| compound | symmetry | functional | static permittivity |
|---|---|---|---|
| BaCaDy4O8 | Pmc21 | ML-PBE0 | 20.7 |